Values estimated by a neural network for possibly hypothetical materials (not first-principles results):

La$_6$VIr$_2$Pt$_3$ (P6$_3$mc, #186) by ML-r2SCAN -> dielectric loss factor ε″ at 633 nm wavelength 16.6
Sr$_2$PtNi$_3$Sb$_4$ (P$\bar{4}$m2, #115) by ML-r2SCAN -> dielectric loss factor ε″ at 633 nm wavelength 9.4
In2Pt4ZnSi3 (P-4m2) by ML-r2SCAN -> dielectric loss factor ε″ at 633 nm wavelength 15.0
HoMgZn$_2$ (Fm$\bar{3}$m, #225) by ML-r2SCAN -> dielectric loss factor ε″ at 633 nm wavelength 16.5
TiNiGe$_2$ (P4$_2$/mbc, #135) by ML-r2SCAN -> dielectric loss factor ε″ at 633 nm wavelength 23.5
BaPdInSn$_2$ (I$\bar{4}$m2, #119) by ML-r2SCAN -> dielectric loss factor ε″ at 633 nm wavelength 21.6
Sc$_2$MgRh$_6$ (C2/m, #12) by ML-r2SCAN -> dielectric loss factor ε″ at 633 nm wavelength 29.6
Sc$_3$Zn$_5$ (I4/mmm, #139) by ML-r2SCAN -> dielectric loss factor ε″ at 633 nm wavelength 19.1
Mg3Al3ZnIr9 (P-4m2) by ML-r2SCAN -> dielectric loss factor ε″ at 633 nm wavelength 16.2
La2TeZn7 (P-1) by ML-r2SCAN -> dielectric loss factor ε″ at 633 nm wavelength 19.7
Sn$_6$As$_2$Te$_3$Ir (C2/m, #12) by ML-r2SCAN+rVV10 -> dielectric loss factor ε″ at 633 nm wavelength 40.3
V$_5$Mo$_4$Ti (P4/mmm, #123) by ML-r2SCAN -> dielectric loss factor ε″ at 633 nm wavelength 26.7
UGe$_4$OsRh (C2/m, #12) by ML-r2SCAN -> dielectric loss factor ε″ at 633 nm wavelength 21.8
YTiP$_2$ (R$\bar{3}$m, #166) by ML-r2SCAN -> dielectric loss factor ε″ at 633 nm wavelength 12.1
Ba12Pt2Ag5 (C2/m) by ML-r2SCAN -> dielectric loss factor ε″ at 633 nm wavelength 7.4
Y2HgSe (R-3m) by ML-r2SCAN+rVV10 -> dielectric loss factor ε″ at 633 nm wavelength 11.0
La$_6$Al$_4$Cu$_7$Ag$_7$ (P4/m, #83) by ML-r2SCAN -> dielectric loss factor ε″ at 633 nm wavelength 16.8
Ti5PtIr4 (P4/mmm) by ML-r2SCAN -> dielectric loss factor ε″ at 633 nm wavelength 25.5
Sr$_2$YPt$_9$ (R$\bar{3}$m, #166) by ML-r2SCAN -> dielectric loss factor ε″ at 633 nm wavelength 23.6
La$_2$NiMn$_6$Ta$_4$ (R$\bar{3}$m, #166) by ML-r2SCAN -> dielectric loss factor ε″ at 633 nm wavelength 26.6
Au$_4$GaSb$_3$ (Pm$\bar{3}$m, #221) by ML-r2SCAN -> dielectric loss factor ε″ at 633 nm wavelength 25.0
Hf$_3$IrN (Cmcm, #63) by ML-r2SCAN -> dielectric loss factor ε″ at 633 nm wavelength 19.2
La$_{16}$IrRh$_4$Au$_3$ (Immm, #71) by ML-r2SCAN -> dielectric loss factor ε″ at 633 nm wavelength 17.1
Ca$_2$Zn$_7$Y (P$\bar{4}$m2, #115) by ML-r2SCAN -> dielectric loss factor ε″ at 633 nm wavelength 11.5